Calculated results with some random noise added

## hexagonal La2O3 (P-3m1), Al-on-La substitution in the first coordination shell of one Si atom in place of a host La atom
approximate HSE06 results
binding energy associated with Al_La(0) + Si_La(+1) → Al_La–Si_La(+1): 0.17 eV

## c-Si, Al_Si-Pt_Si complex
approximate HSE06 results
binding energy (attraction positive) for Al_Si(-1) + Pt_Si(+2) → Al_Si–Pt_Si(+1): 1.49 eV

## monoclinic HfO2, In on Hf's site next to Sn on Hf's site
approximate HSE06 results
complex binding energy with E_F at mid-gap: 0.09 eV

## monoclinic ZrO2 (P21/c), complex of a C_O substitution and a vacant O site
approximate HSE06 results
remark: C_O–v_O(+6) may not be converged; the host may rearrange around C_O(+4)
binding energy (positive if they attract) (C_O(+4) + v_O(+2) → C_O–v_O(+6)): -0.31 eV

## 2H-WSe2 (P63/mmc), P on the Se sublattice and the Ta_W substitutional defect side by side
approximate HSE06 results
binding energy (attraction positive) for P_Se(0) + Ta_W(-1) + h⁺ → P_Se–Ta_W(0): 0.25 eV

## HfZrO4 (Pc), complex of tungsten at a hafnium site and a vacancy on the oxygen site, an ordered alloy
approximate HSE06 results
energy lowering upon pairing, W_Hf(-2) + v_O(0) → W_Hf–v_O(-2): 1.8 eV

## theta-Al2O3, Si on Al's site next to a vacancy of O
approximate HSE06 results
remark: Si_Al–v_O(+3) has rearranged away from the named sites
charge-conserving binding energy for Si_Al(+1) + v_O(+2) → Si_Al–v_O(+3): -0.44 eV

## SiGe, ordered as zinc blende (the real alloy is random), single P atom replacing Si next to As at a site normally held by Si
approximate HSE06 results
remark: As_Si–P_Si can rearrange into a lower defect; P_Si(+1) can rearrange into a lower defect
Fermi-level-dependent binding energy at mid-gap: -0.55 eV

## β-SiC, nitrogen in place of one carbon atom paired with a vacant silicon site
approximate HSE06 results
remark: v_Si can rearrange into a lower defect
fixed-charge binding energy (q = -1): 1.67 eV

## zinc-blende InP, C_P-Cd_In pair
approximate HSE06 results
remark: C_P–Cd_In can rearrange into a lower defect
binding energy in the neutral charge state: 0.15 eV

## germanium, complex of aluminum in place of one germanium atom and gallium on the germanium site
approximate HSE06 results
remark: Al_Ge–Ga_Ge(0) may not be converged
neutral binding energy: 0.26 eV

## InGaZnO4 (P2/m), Si substituting for Ga beside Li on the Zn site, an ordered alloy
approximate HSE06 results
reaction energy gain for Li_Zn(-1) + Si_Ga(+1) → Li_Zn–Si_Ga(0): -0.04 eV

## wurtzite GaN, complex of a cadmium atom occupying a gallium site and indium at a gallium site
approximate HSE06 results
pair binding energy for a Fermi level at mid-gap: -0.04 eV

## monoclinic Ga2O3, complex of a F atom occupying an O site and Fe replacing a Ga atom
approximate HSE06 results
binding energy (positive if they attract) (Fermi level at the host's own trapped hole's level): -0.2 eV

## 2H-MoS2, nitrogen replacing a sulfur atom next to a V_Mo vacancy
approximate HSE06 results
remark: N_S–v_Mo can rearrange into a lower defect
reaction energy gain for N_S(0) + v_Mo(0) → N_S–v_Mo(0): 0.41 eV

## low quartz (SiO2), complex of hafnium substituting for silicon and interstitial sodium
approximate HSE06 results
neutral-state association energy: 1.05 eV